Machine-learning estimates, not calculations

Crystal, Functional, Remark, Interfacial work of separation [J/m²]
bcc Ta(110) deposited on tetragonal Sr3Ti2O7(001), ML-predicted r2SCAN+rVV10, this method failed a lab check: work of separation, 1.88
P42/mnm NiF2(100) on I41/amd HfSiO4(110), ML-predicted r2SCAN+rVV10, -, 1.97
zinc-blende ZnTe(110) deposited on half-Heusler YNiSb(110), ML-predicted r2SCAN+rVV10, -, 1.59
fcc Ag(110) deposited on half-Heusler LiAlGe(110), ML-predicted r2SCAN+rVV10, this method failed a lab check: work of separation, 1.61
P4/mbm Nb3B2(100) on Pm-3m RuAl(110), ML-predicted r2SCAN+rVV10, -, 4.78
C2/m NbSb2(20-1) on R3m InSe(0001), ML-predicted r2SCAN+rVV10, this method failed a lab check: work of separation, 0.26
orthorhombic InOF(101) deposited on tetragonal PrOCl(001), ML-predicted r2SCAN+rVV10, -, 0.64
tetragonal TaP(001) deposited on orthorhombic ScAlN2(010) [wurtzite (10-10)], ML-predicted r2SCAN+rVV10, this method failed a lab check: work of separation, 2.93
orthorhombic TiSi(001) deposited on CsCl-type YbIn(100), ML-predicted r2SCAN+rVV10, -, 2.22
cubic LaRu2(111) deposited on cubic CoSi2(111), ML-predicted r2SCAN+rVV10, -, 3.09
cubic ThN(100) deposited on 1T'-MoTe2(001), ML-predicted r2SCAN+rVV10, -, 1.37
R-3m HgIn(10-14) on I41md TaP(101), ML-predicted r2SCAN+rVV10, -, 1.88
Fm-3m Rh2P(100) on I41/amd Mo2N(101), ML-predicted r2SCAN+rVV10, -, 5.29
orthorhombic CuTe(001) deposited on orthorhombic PdSi(111), ML-predicted r2SCAN+rVV10, -, 0.86
cubic NiAl(111) deposited on hexagonal GaS(0001), ML-predicted r2SCAN+rVV10, this method failed a lab check: work of separation, 0.88
Fm-3m Ir2P(110) on Fd-3m LaRh2(110), ML-predicted r2SCAN+rVV10, -, 3.77